Task: estimate the ML-HSE06 hybrid DFT result for a Cu atom occupying a Si lattice site (CuSi) in Al2SiO5 (P-1) (remark: further charges may be stable).
Answer: (+/0) defect level above the top of the valence band 0.5 eV

Q: What does ML-DD-RSH-CAM give for a Sn atom occupying an In lattice site (SnIn) in Cu2In2Te3S (C2) (remark: further charges may be stable)?
A: The (+/0) defect level above the top of the valence band is 1.0 eV.

Q: What does ML-HSE06 hybrid DFT give for the O self-interstitial (O_i) in Sr2TiO4 (Pbam) (remark: further charges may be stable)?
A: The (+/0) defect level above the top of the valence band is 0.7 eV.

Q: What does ML-HSE06 hybrid DFT give for a C atom occupying a Sn lattice site (CSn) in In2SnS4 (Pnma) (remark: further charges may be stable)?
A: The (+/0) defect level above the top of the valence band is 0.4 eV.

Q: What does ML-r²SCAN with HSE06 band edges give for interstitial N in Nb3N5 (Cmcm) (remark: further charges may be stable)?
A: The (+/0) defect level above the top of the valence band is 1.3 eV.

Q: What does ML-HSE06 hybrid DFT give for Ge vacancy in AgAlGe2O6 (C2/c) (remark: further charges may be stable)?
A: The (+/0) defect level above the top of the valence band is 0.3 eV.

Task: estimate the ML-r²SCAN with HSE06 band edges result for O on As's site in LaAs2 (Cc) (remark: further charges may be stable).
Answer: (+/0) defect level above the top of the valence band 0.5 eV

Task: estimate the ML-r²SCAN with HSE06 band edges result for an O vacancy (VO) in Ca3SeO2 (P-3m1) (remark: further charges may be stable).
Answer: (+/0) defect level above the top of the valence band 2.4 eV

Q: What does ML-HSE06 hybrid DFT give for a Fe atom occupying a Zn lattice site (FeZn) in defect chalcopyrite ZnAl2Te4 (remark: further charges may be stable)?
A: The (+/0) defect level above the top of the valence band is 0.1 eV.

Task: estimate the ML-HSE06 hybrid DFT result for a Se atom occupying an As lattice site (SeAs) in GaAs (P6_3mc) (remark: further charges may be stable).
Answer: (+/0) defect level above the top of the valence band 1.3 eV

Task: estimate the ML-HSE06 hybrid DFT result for F on O's site in Ba9Nd2Bi4S6O12 (P-1) (remark: further charges may be stable; 4f levels left out).
Answer: (+/0) defect level above the top of the valence band 2.1 eV

Q: What does ML-r²SCAN with HSE06 band edges give for a Ba atom occupying a K lattice site (BaK) in KBi2CuS4 (Cmc2_1) (remark: further charges may be stable)?
A: The (+/0) defect level above the top of the valence band is 1.5 eV.

Task: estimate the ML-r²SCAN with HSE06 band edges result for Cr on Ca's site in CaSi(BO3)2 (R-3) (remark: further charges may be stable).
Answer: (+/0) defect level above the top of the valence band 3.4 eV

Q: What does ML-r²SCAN with HSE06 band edges give for V on Hf's site in Hf3TiO8 (I-42m) (remark: further charges may be stable)?
A: The (+/0) defect level above the top of the valence band is 2.5 eV.

Q: What does ML-r²SCAN with HSE06 band edges give for a Br atom occupying a Te lattice site (BrTe) in β-TeO3 (remark: further charges may be stable)?
A: The (+/0) defect level above the top of the valence band is 2.0 eV.

Task: estimate the ML-r²SCAN+rVV10 with HSE06 band edges result for a Se vacancy (VSe) in CsLiPbSe2 (C2/m) (remark: further charges may be stable).
Answer: (+/0) defect level above the top of the valence band 1.1 eV